Surrogate-model predictions

Q: What does surrogate r2SCAN+rVV10 give for IrGe<sub>4</sub>(0001) (P3<sub>1</sub>21) covered by Au(111) (Fm-3m)?
A: The work per unit area to separate the interface into two free surfaces is 2.19 J/m^2.

Q: What does surrogate r2SCAN+rVV10 give for Fm-3m HoTe(100) on Immm V3B4(110)?
A: The work per unit area to separate the interface into two free surfaces is 2.1 J/m^2.

Task: estimate the surrogate r2SCAN+rVV10 result for Cmc21 Ag2GeS3(010) on Fddd BaAu2P4(011).
Answer: work per unit area to separate the interface into two free surfaces 0.99 J/m^2

Q: What does surrogate r2SCAN+rVV10 give for CoAsS(010) (Pca2<sub>1</sub>) covered by Pd<sub>7</sub>Se<sub>2</sub>(10-1) (P2<sub>1</sub>/c) (remark: this method failed a lab check: work of separation)?
A: The work per unit area to separate the interface into two free surfaces is 1.9 J/m^2.

Task: estimate the surrogate r2SCAN+rVV10 result for Bi<sub>2</sub>In<sub>4</sub>S<sub>9</sub>(100) (P2<sub>1</sub>/m) covered by GaP(110) (F-43m).
Answer: work per unit area to separate the interface into two free surfaces 0.7 J/m^2

Task: estimate the surrogate r2SCAN+rVV10 result for RbCl(100) (Fm-3m) covered by HfIr<sub>3</sub>(111) (Pm-3m) (remark: this method failed a lab check: work of separation).
Answer: work per unit area to separate the interface into two free surfaces 0.59 J/m^2

Q: What does surrogate r2SCAN+rVV10 give for LaSeF(10-12) (P6<sub>3</sub>/mmc) covered by Pt<sub>2</sub>Si(112) (I4/mmm) (remark: this method failed a lab check: work of separation)?
A: The work per unit area to separate the interface into two free surfaces is 1.24 J/m^2.

Q: What does surrogate r2SCAN+rVV10 give for I4/mmm Ca2ZnN2(001) on Fm-3m YN(100)?
A: The work per unit area to separate the interface into two free surfaces is 2.23 J/m^2.

Task: estimate the surrogate r2SCAN+rVV10 result for PbTiO<sub>3</sub>(110) (Pm-3m) covered by YPd<sub>3</sub>(100) (Pm-3m) (remark: this method failed a lab check: work of separation).
Answer: work per unit area to separate the interface into two free surfaces 2.12 J/m^2

Q: What does surrogate r2SCAN+rVV10 give for Fm-3m ScSb(100) on R-3m CuAlO2(01-12) (remark: this method failed a lab check: work of separation)?
A: The work per unit area to separate the interface into two free surfaces is 0.77 J/m^2.

Task: estimate the surrogate r2SCAN+rVV10 result for Cmcm VB(010) on Fm-3m ZrN(100).
Answer: work per unit area to separate the interface into two free surfaces 2.81 J/m^2

Task: estimate the surrogate r2SCAN+rVV10 result for AlN(10-10) (P6<sub>3</sub>mc) covered by CeO<sub>2</sub>(110) (Fm-3m).
Answer: work per unit area to separate the interface into two free surfaces 1.86 J/m^2

Q: What does surrogate r2SCAN+rVV10 give for Ir<sub>2</sub>Si(010) (Pnma) covered by PdSb<sub>2</sub>(110) (Pa-3)?
A: The work per unit area to separate the interface into two free surfaces is 2.68 J/m^2.

Task: estimate the surrogate r2SCAN+rVV10 result for Pm-3m TmTl(100) on P4/nmm CaHCl(001) (remark: this method failed a lab check: work of separation).
Answer: work per unit area to separate the interface into two free surfaces 0.75 J/m^2

Task: estimate the surrogate r2SCAN+rVV10 result for P-6m2 MoP(10-11) on P21212 Pd7Se4(010).
Answer: work per unit area to separate the interface into two free surfaces 2.83 J/m^2

Task: estimate the surrogate r2SCAN+rVV10 result for Xe(111) (Fm-3m) covered by CdF<sub>2</sub>(111) (Fm-3m).
Answer: work per unit area to separate the interface into two free surfaces 0.18 J/m^2